an ML model of a learned potential predicts that Ga0.2As0.1Te0.7 glass has a volumetric mass density of 5.37 g/cc.

an ML model of a dielectric-dependent hybrid + spin-orbit coupling gives the junction between LaAl0.25Sc0.75O3 and BiAlO3 on a (001) Ba0.5Sr0.5TiO3 substrate (remark: this method failed a lab check) a CBM of BiAlO3 relative to LaAl0.25Sc0.75O3 of -2.84 eV.

ML-r²SCANh predicts that Sr6ScGa(AlO3)6 (P-1) (remark: without LO-TO splitting) has a highest phonon wavenumber at q = 0 (without LO–TO splitting) of 903 cm-1.

ML-r2SCAN predicts that In1 Ni5 S10 Se3 Y3 (Cm, monoclinic) has a predicted band-gap energy of 0.03 eV.

ML-r²SCAN+rVV10 with HSE06 band edges gives Pnma CaSnO3(010) on Cmc21 SrBi2Ta2O9(100) a VBM of CaSnO3 relative to SrBi2Ta2O9 of -0.40 eV.

an ML model of a learned potential predicts that Sb7Se34Si11Te48 glass has a volumetric mass density of 4.80 g/cc.

ML-r²SCAN+rVV10 predicts that bilayer Ta2LiTe4 (remark: this method failed a lab check) has a work of separation W_sep of 0.378 J/m².

ML-HSEsol predicts that Hg1 Mg3 Se4 (Imma, orthorhombic) has a static dielectric constant of 19.1.

an ML model of a dielectric-dependent hybrid + spin-orbit coupling predicts that the junction between NaSbO3 and BiGaO3 on a (001) Ba0.5Ca0.5HfO3 substrate (remark: this method failed a lab check) has a CBM of BiGaO3 relative to NaSbO3 of 1.65 eV.

ML-HSE06 gives As19Ga28S53 glass (remark: a learned potential made the glass) a predicted band gap Eg excluding band-tail states of 2.57 eV.

an ML model of a learned potential predicts that Mg0.6Y0.26Si0.14O1.27 glass has a volumetric mass density of 3.68 g/cc.

ML-r2SCAN gives Y5Al2Bi (I4/mcm) a predicted band-gap energy of 0.00 eV.

ML-r2SCAN gives the (31-1) surface of Ba2Sn3Te8 (C2/m) a surface energy γ of 0.19 J/m².

ML-r2SCAN gives Ni1 Zn2 (P4/mmm, tetragonal) a G-modulus of 54 GPa.

ML-r2SCAN predicts that Na2Nd(SrO3)5·2H2O (Fdd2) has a me* of 9.1 m_0.

ML-r²SCAN with HSE06's shift gives Ti0.84Mg0.16O1.84 glass (remark: a learned potential made the glass; this method failed a lab check) a predicted Tauc gap of 4.08 eV.

ML-r2SCAN predicts that AlHf3P5 (P-31m) has a B0 of 105 GPa.

ML-r²SCAN+U predicts that Ca1 Lu1 O6 Ti2 (P42mc, tetragonal) has a predicted band-gap energy of 0.16 eV.

ML-r²SCAN+rVV10 gives Ag2 Fe1 Ge1 S4 (I-42m, tetragonal) a mean κ_lat at 300 K with no phonon–isotope scattering (r2SCAN phonon BTE) of 1.27 W m⁻¹ K⁻¹.

ML-HSE06 predicts that Cs on Zn's site in Cs4ZnAs2 (R-3m) (remark: further charges may be stable) has a trap level Et − Ev (+/0) of 1.04 eV.

ML-r2SCAN predicts that Ca3TaIn2Sn4Mo2 (P21/m) has a predicted band-gap energy of 0.00 eV.

ML-HSE06 predicts that O12 P4 Sb1 (C2/c, monoclinic) has a predicted band-gap energy of 1.56 eV.

ML-r2SCAN gives La1 Tc2 (Fd-3m, cubic) a free-carrier plasma frequency of 4.26 eV.

ML-r²SCAN+rVV10 gives As3 Cs1 K1 (C2/m, monoclinic) a hole eff. mass of 0.96 m_0.